Estimates, from a fitted model

# ML-estimated bulk modulus K [GPa]; ML-estimated rigidity [GPa]; ML-estimated volume per atom [Å³]
CIrO2Br, 19.4 12 18.87
SmZr3Cr7TeO30, 45.6 25 15.55
LuSbO4 (P21/c), 169 76 12.21
calcium barium oxide Ca0.2Ba0.8O, 80 40 19.64
tetragonal CrIr12 intermetallic (I4/mmm, No. 139), 337 220 14.06
calcium barium vanadium oxide Ca0.06Ba0.94V2O6, 50 24 15.29
HgSnEr, 69 34 24.8
Zn3Fe2PbClO6, 85 31 14.39